- Pu2Si2Pb2SeO8 [P-1]: ML-r2SCAN+rVV10 average electron effective mass 7.4 mₑ
- Cr [No. 229], Au as a dilute alloying solute: ML-r2SCAN E_sol relative to the pure solute element 1.01 eV
- Ti₃Ga/a-HfO₂ interface: ML-r2SCAN (remark: a learned potential made the glass) ideal work of separation with unrelaxed surfaces 3.42 J/m2
- melt-quenched amorphous lanthanum calcium oxynitride (La₀.₅₃Ca₀.₄₇O₀.₄₈₂N₀.₅₂₂): ML-r2SCAN+rVV10 (remark: a learned potential made the glass) formation energy per atom (E_form) -2.11 eV atom⁻¹
- AlAs₀.₀₆₂₅P₀.₉₃₇₅–GaAs₀.₆₈₇₅P₀.₃₁₂₅ heterointerface on a (001) GaAs substrate: ML-HSE06+SOC (remark: this method failed a lab check) Ev(AlAs₀.₀₆₂₅P₀.₉₃₇₅) - Ev(GaAs₀.₆₈₇₅P₀.₃₁₂₅) -0.79 eV
- WRe/a-Al₂O₃ interface: ML-r2SCAN (remark: a learned potential made the glass; this method failed a lab check) effective work function 4.15 eV
- crystalline Be/a-HfSiO₄ interface: ML-r2SCAN (remark: a learned potential made the glass) ideal work of separation with unrelaxed surfaces 1.38 J/m2
- Th₂Y₃La₅N₈ [No. 82]: ML-r2SCAN shear modulus 60 GPa
- tetragonal TiAl₃(112)/monoclinic YTaO₄(001) stack: ML-r2SCAN+rVV10 with HSE06 band edges (remark: this method failed a lab check) barrier height ΦBn 1.20 eV
- amorphous Se50Ta50 oxide: ML-r2SCAN+rVV10 (remark: a learned potential made the glass) formation energy per atom (E_form) -2.13 eV atom⁻¹
- Y4TiCo5 [P4/mmm], (210) surface: ML-r2SCAN work function 3.31 eV
- Y₅Li₃Sr₃Te₆O₆(101) [No. 2]: ML-r2SCAN surface energy 0.59 J/m2
- V₄O₃F₅ [No. 8]: ML-r2SCAN+U effective mass of holes 5.0 mₑ
- melt-quenched amorphous B₀.₅₈W₀.₄₂O₂.₁₃: ML-r2SCAN with HSE06's shift (remark: a learned potential made the glass; this method failed a lab check) estimated optical band gap (Tauc) 4.30 eV
- AuSb3 [Cmmm], (151) surface: ML-r2SCAN+rVV10 surface energy 0.56 J/m2
- Ir₄Mo₅O₁₃(311) [No. 227]: ML-r2SCAN surface energy 1.49 J/m2
- melt-quenched amorphous Hf₀.₄₆Zr₀.₄₄Ba₀.₁O₁.₉: ML-r2SCAN+rVV10 (remark: a learned potential made the glass) formation energy per atom (E_form) -3.68 eV atom⁻¹
- Ce4Al14GaMoAu [P2]: ML-r2SCAN plasma energy 2.02 eV
- melt-quenched amorphous La₀.₆₃Si₀.₃₇O₁.₆₉: ML-r2SCAN (remark: a learned potential made the glass) dielectric constant κ (static) 17.3
- orthorhombic Ag₂SO₄(011) on a cubic MgSc₂S₄(110) substrate, fit 2: ML-r2SCAN+rVV10 with HSE06 band edges Ev(Ag₂SO₄) - Ev(MgSc₂S₄) -0.55 eV
- AgCo₂YCa₁₂Sr₄ [No. 225]: ML-r2SCAN estimated energy band gap 0.00 eV
- Ga₄Pd₆Sr [No. 187]: ML-r2SCAN ΔEf -0.72 eV atom⁻¹
- cubic Ni(110)/orthorhombic GdScO₃(100) stack: ML-r2SCAN+rVV10 with HSE06 band edges (remark: this method failed a lab check; 4f levels left out) barrier height ΦBn 2.77 eV
- TeSe3 [P21/c], neutral Se vacancy, Se-rich: ML-r2SCAN+rVV10 energy of formation 0.68 eV